Surrogate-model predictions

At the ML-estimated r2SCAN+rVV10 level, Fm-3m Co(110) on R-3m PdCoO2(0001) shows a W_sep of 4.6 J m⁻².
According to ML-estimated r2SCAN+rVV10, GdNbO4(110) grown on CsHgF3(110) has a W_sep of 1.1 J m⁻².
At the ML-estimated r2SCAN+rVV10 level, Y(0001) on AlF3(01−12) (rhombohedral trifluoride structure) (remark: this method failed a lab check: a work of adhesion's change between two substrates) shows a W_sep of 1.2 J m⁻².
At the ML-estimated r2SCAN+rVV10 level, the Tl(0001)/HfSi(111) interface (remark: this method has passed no lab check, and failed one on pairs that react) shows a W_sep of 1.4 J m⁻².